Surrogate-model predictions

ML-predicted r2SCAN+rVV10 predicts that the interface between Os(0001) and C49-structured ZrSi$_{2}$(001) (remark: this method has passed no lab check, and failed one on pairs that react) has a W$_{sep}$ of 4.07 J/m2.
ML-predicted r2SCAN+rVV10 predicts that Ru(10-11) (P6$_{3}$/mmc) deposited on CoSn$_{2}$(101) (I4/mcm) has a W$_{sep}$ of 3.82 J/m2.
ML-predicted r2SCAN+rVV10 gives C2/m CoGe(110) on Pnma NiGe(001) a W$_{sep}$ of 2.91 J/m2.
ML-predicted r2SCAN+rVV10 predicts that LaCu$_{2}$(10-11) (P6/mmm) deposited on MnPd(001) (P4/mmm) has a W$_{sep}$ of 2.66 J/m2.
ML-predicted r2SCAN+rVV10 predicts that Pm-3m LaPd3(110) on P4/mmm CuAu(001) has a W$_{sep}$ of 3.51 J/m2.
ML-predicted r2SCAN+rVV10 predicts that YMg(110) (Pm-3m) deposited on BaF$_{2}$(111) (Fm-3m) (remark: this method failed a lab check: work of separation) has a W$_{sep}$ of 0.8 J/m2.
ML-predicted r2SCAN+rVV10 predicts that CuAu(101) (P4/mmm) deposited on TlSbTe$_{2}$(11-20) (R-3m) (remark: this method failed a lab check: work of separation) has a W$_{sep}$ of 1.03 J/m2.
ML-predicted r2SCAN+rVV10 predicts that Pm-3m PrHg(111) on P4/mmm MnIr(101) has a W$_{sep}$ of 2.84 J/m2.
ML-predicted r2SCAN+rVV10 gives Cu$_{3}$Au(111) (Pm-3m) deposited on LiGa(111) (Fd-3m) a W$_{sep}$ of 1.57 J/m2.
ML-predicted r2SCAN+rVV10 gives LaRh$_{2}$(111) (Fd-3m) deposited on Rh$_{2}$P(100) (Fm-3m) a W$_{sep}$ of 3.38 J/m2.
ML-predicted r2SCAN+rVV10 predicts that the interface between TiAl(101) and trigonal boria-structured B$_{2}$O$_{3}$(01−11) (remark: this method failed a lab check: a work of adhesion's change between two substrates) has a W$_{sep}$ of 0.62 J/m2.
ML-predicted r2SCAN+rVV10 gives MoO$_{3}$(100) (Pnma) deposited on BaPdS$_{2}$(110) (Cmcm) a W$_{sep}$ of 0.58 J/m2.
ML-predicted r2SCAN+rVV10 predicts that the interface between Li(110) and C40-structured NbSi$_{2}$(0001) (remark: this method has passed no lab check, and failed one on pairs that react) has a W$_{sep}$ of 2.04 J/m2.
ML-predicted r2SCAN+rVV10 predicts that MoSi$_{2}$(110) (I4/mmm) deposited on Co$_{2}$FeAl(111) (Fm-3m) has a W$_{sep}$ of 4.13 J/m2.
ML-predicted r2SCAN+rVV10 gives AlSb(111)B (F-43m) deposited on InP(111)B (F-43m) a W$_{sep}$ of 1.46 J/m2.
ML-predicted r2SCAN+rVV10 gives the interface between La(111) and MgB-terminated aluminium diboride-structured MgB$_{2}$(10−14) (remark: this method has passed no lab check, and failed one on pairs that react) a W$_{sep}$ of 2.68 J/m2.
ML-predicted r2SCAN+rVV10 predicts that Cu$_{2}$CdSnTe$_{4}$(101) (I-42m) deposited on K$_{2}$SO$_{4}$(001) (Pnma) has a W$_{sep}$ of 0.21 J/m2.
ML-predicted r2SCAN+rVV10 predicts that NbN(10-10) (P-6m2) deposited on AuSn(10-11) (P6$_{3}$/mmc) has a W$_{sep}$ of 1.27 J/m2.
ML-predicted r2SCAN+rVV10 predicts that Cu$_{2}$CdSnTe$_{4}$(103) (I-42m) deposited on RbSmO$_{2}$(0001) (R-3m) has a W$_{sep}$ of 0.54 J/m2.
ML-predicted r2SCAN+rVV10 predicts that the interface between Ca(001) and MnP-structured PdSi(011) (remark: this method has passed no lab check, and failed one on pairs that react) has a W$_{sep}$ of 2.35 J/m2.
ML-predicted r2SCAN+rVV10 gives Nb(110) on Al-ended Ti2AlN(0001) (211 MAX structure) (remark: this method has passed no lab check, and failed one on pairs that react) a W$_{sep}$ of 3.74 J/m2.
ML-predicted r2SCAN+rVV10 predicts that RbHoO$_{2}$(10-14) (R-3m) deposited on Sr$_{2}$SnS$_{4}$(010) (Ama2) has a W$_{sep}$ of 0.76 J/m2.
ML-predicted r2SCAN+rVV10 gives Zn(0001) (P6$_{3}$/mmc) deposited on Ca$_{2}$Sn(100) (Pnma) (remark: this method failed a lab check: work of separation) a W$_{sep}$ of 1.37 J/m2.
ML-predicted r2SCAN+rVV10 gives HfIr$_{3}$(100) (Pm-3m) deposited on NiB(111) (Cmcm) a W$_{sep}$ of 5.25 J/m2.
ML-predicted r2SCAN+rVV10 predicts that Hf$_{2}$S(0001) (P6$_{3}$/mmc) deposited on WSi$_{2}$(110) (I4/mmm) has a W$_{sep}$ of 4.38 J/m2.
ML-predicted r2SCAN+rVV10 predicts that the interface between Sr(001) and M′-fergusonite-structured YTaO$_{4}$(−111) (remark: this method failed a lab check: a work of adhesion's change between two substrates) has a W$_{sep}$ of 0.85 J/m2.
ML-predicted r2SCAN+rVV10 gives Fm-3m Rh(111) on Pm-3m LaPd3(111) a W$_{sep}$ of 3.44 J/m2.
ML-predicted r2SCAN+rVV10 predicts that Au(110) (Fm-3m) deposited on Ho$_{2}$O$_{3}$(110) (Ia-3) (remark: this method failed a lab check: work of separation) has a W$_{sep}$ of 1.18 J/m2.
ML-predicted r2SCAN+rVV10 gives SrO$_{2}$(001) (I4/mmm) deposited on YTaO$_{4}$(001) (P2/c) a W$_{sep}$ of 0.6 J/m2.
ML-predicted r2SCAN+rVV10 gives AlAs(100) (F-43m) deposited on Cu$_{2}$ZnSnS$_{4}$(001) (I-4) a W$_{sep}$ of 1.96 J/m2.
ML-predicted r2SCAN+rVV10 predicts that Pd$_{16}$S$_{7}$(110) (I-43m) deposited on PtIn$_{2}$(110) (Fm-3m) has a W$_{sep}$ of 2.49 J/m2.
ML-predicted r2SCAN+rVV10 gives VB(010) (Cmcm) deposited on PrOI(001) (P4/nmm) (remark: this method failed a lab check: work of separation) a W$_{sep}$ of 0.72 J/m2.